crystal  symmetry  system  method  remark  result
amorphous Hf59W22Bi19 oxide  -  -  ML-DFT (r2SCAN)  a learned potential made the glass  static relative permittivity 17.9
amorphous B0.65Ta0.35O1.85  -  -  ML-r2SCAN with HSE06's shift  a learned potential made the glass; this method failed a lab check  estimated Tauc gap energy ET 5.09 eV
In0.375Ga0.625As0.8125Sb0.1875/InAsSb (Sb fraction 0.5) interface (substrate: InAs0.5P0.5(001))  -  -  ML-HSE06 with spin–orbit coupling  this method failed a lab check  band offset CBM(InAs0.5Sb0.5) − CBM(In0.375Ga0.625As0.8125Sb0.1875) 0.11 eV
Ba6As3P  P21/c  -  ML-r2SCAN+rVV10  -  E_f -1.25 eV/atom
antifluorite Mg2Si(111) covered by cubic SrF2(110)  -  -  ML-r2SCAN+rVV10 with HSE06 band edges  -  band offset VBM(SrF2) − VBM(Mg2Si) -7.00 eV
Y2ScHfO5N  No. 187  -  ML-DFT (r2SCAN)  -  G-modulus 77 GPa
ZnO  P63mc  O migration by the vacancy mechanism, charge: -2, path: the easiest  ML-r2SCAN on a learned potential's paths  -  migration barrier 1.45 eV
amorphous Hf0.6Al0.28Ti0.12O1.86  -  -  ML-r2SCAN+rVV10  a learned potential made the glass  Young's modulus E 150 GPa